Estimates for ideal, clean interfaces

With ML-estimated r2SCAN+rVV10, we obtain for Mo(110) on top of cubic La(111) an interface separation energy of 3.1 J/m^2. Calculations on Fm-3m Au(110) on I-43d Sc4C3(100) with ML-estimated r2SCAN+rVV10 (remark: this method failed a lab check: work of separation) yield an interface separation energy of 3 J/m^2. Calculations on NbP(103) on top of tetragonal YSi2(103) with ML-estimated r2SCAN+rVV10 yield an interface separation energy of 2 J/m^2. Calculations on AlTi4N3(0001) on top of SrF2(111) with ML-estimated r2SCAN+rVV10 (remark: this method failed a lab check: work of separation) yield an interface separation energy of 0.8 J/m^2. Calculations on TiRu(111) on top of SrTiO3(110) with ML-estimated r2SCAN+rVV10 (remark: this method failed a lab check: work of separation) yield an interface separation energy of 2.3 J/m^2. Calculations on In(101) on top of LuN(100) with ML-estimated r2SCAN+rVV10 (remark: this method failed a lab check: work of separation) yield an interface separation energy of 0.9 J/m^2. With ML-estimated r2SCAN+rVV10, we obtain for W2C(010) on top of Na3Sb(0001) (remark: this method failed a lab check: work of separation) an interface separation energy of 1.4 J/m^2. Calculations on hexagonal NbN(10-12) on top of CaCrO4(101) with ML-estimated r2SCAN+rVV10 (remark: this method failed a lab check: work of separation) yield an interface separation energy of 3.5 J/m^2. Calculations on RuAl(110) on top of cubic CdSe(100) with ML-estimated r2SCAN+rVV10 (remark: this method failed a lab check: work of separation) yield an interface separation energy of 1.8 J/m^2. Calculations on YCu5(0001) on top of TiAl(101) with ML-estimated r2SCAN+rVV10 yield an interface separation energy of 3.8 J/m^2. With ML-estimated r2SCAN+rVV10, we obtain for a film of CoAl(110) on rock salt-structured TaN(001) (remark: this method has passed no lab check, and failed one on pairs that react) a work of interfacial separation per unit area of 3.1 J/m^2. With ML-estimated r2SCAN+rVV10, we obtain for MgPd(110) on top of CeO2(110) (remark: this method failed a lab check: work of separation) an interface separation energy of 1.4 J/m^2. With ML-estimated r2SCAN+rVV10, we obtain for Al(100) on top of IrO2(101) an interface separation energy of 4.5 J/m^2. With ML-estimated r2SCAN+rVV10, we obtain for a film of Be(0001) on Si2N2O(110) (remark: this method failed its lab check) a work of interfacial separation per unit area of 1.6 J/m^2. Calculations on TiSi2(001) [Cmcm] on top of Fe(100) with ML-estimated r2SCAN+rVV10 yield an interface separation energy of 4.8 J/m^2. With ML-estimated r2SCAN+rVV10, we obtain for K(110) on top of Nb4O5(201) an interface separation energy of 0.7 J/m^2. With ML-estimated r2SCAN+rVV10, we obtain for R-3m CuCrO2(1-102) on F-43m ZrCoBi(100) an interface separation energy of 1.6 J/m^2. Calculations on TiAl(101) on top of Cu2SnTe3(101) with ML-estimated r2SCAN+rVV10 yield an interface separation energy of 1.9 J/m^2. Calculations on TaB(010) on top of t-HfO2(001) with ML-estimated r2SCAN+rVV10 (remark: this method failed a lab check: work of separation) yield an interface separation energy of 2.9 J/m^2. Calculations on ScAs(100) on top of ZnAl2Se4(001) with ML-estimated r2SCAN+rVV10 (remark: this method failed a lab check: work of separation) yield an interface separation energy of 1.2 J/m^2. Calculations on Cmce Ga(001) on Pm-3m TlCl(100) with ML-estimated r2SCAN+rVV10 (remark: this method failed a lab check: work of separation) yield an interface separation energy of 0.3 J/m^2. Calculations on Pt2Si3(10-10) on top of YGe3(010) with ML-estimated r2SCAN+rVV10 yield an interface separation energy of 2.6 J/m^2. Calculations on Fm-3m Rb2Se(110) on F-43m YNiSb(110) with ML-estimated r2SCAN+rVV10 yield an interface separation energy of 0.9 J/m^2. With ML-estimated r2SCAN+rVV10, we obtain for rock-salt NbN(100) on top of Mg2Ge(110) (remark: this method failed a lab check: work of separation) an interface separation energy of 1.5 J/m^2.